# Machine-learning estimates for known or invented materials (not first-principles results)

Within ML-r2SCAN with HSE06 band edges, the point defect V_Al in MgAlPO in Pna21 (under the most favorable growth conditions for the defect) (remark: further charges may be stable) is found to have a formation energy for EF in the middle of the band gap of 4.57 eV.
rhombohedral Ga2O3 (0001) grown on Zn2PN3 (100) was studied in ML-r2SCAN+rVV10 with HSE06 band edges, where its valence band offset (Ga2O3 relative to Zn2PN3) equals -1.53 eV.
Within ML-r2SCAN+U, ScMo2Br11 in Ibam is found to have a hole effective mass mp* of 5.1 m0.
SrHfO3/Ba0.5Pb0.5HfO3 on PbZr0.75Ti0.25O3(001) was studied in an ML model of a dielectric-dependent hybrid+SOC (remark: this method failed a lab check), where its valence band offset (SrHfO3 relative to Ba0.5Pb0.5HfO3) equals -0.88 eV.
Within ML-r2SCAN, InZr2(AsO4)3 in C2/c is found to have an electronic dielectric constant of 3.68.
Within an ML model of a dielectric-dependent hybrid+SOC, KNbO3/Ba0.5Pb0.5HfO3 on a (001) Ba0.5Pb0.5SnO3 substrate (remark: this method failed a lab check) is found to have a conduction band offset (Ba0.5Pb0.5HfO3 relative to KNbO3) of 1.82 eV.
Within ML-r2SCAN, a (100)-oriented surface of TlAg2RhF8 in P2/m (from the bulk band edges) is found to have a VBM depth below vacuum of 6.35 eV.
Hf3Sc in P63/mmc was studied in ML-r2SCAN+rVV10, where its heat of formation equals -0.01 eV atom⁻¹.